Output of a DFT surrogate for real and hypothetical materials.

Q: What does ML-r²SCAN give for the (106) facet of AlGa4ZnRu6 (#99)?
A: The E_surf is 2.00 J/m^2.

Q: What does ML-GGA-PBEsol give for the (130) facet of Hf4CaN6 (#63)?
A: The E_surf is 1.56 J/m^2.

Task: estimate the ML-r²SCAN result for the (211) facet of Co2ThHf2 (#127).
Answer: E_surf 1.66 J/m^2

Q: What does ML-r²SCAN give for the (001) facet of TlCu2Mn8 (#12)?
A: The E_surf is 1.22 J/m^2.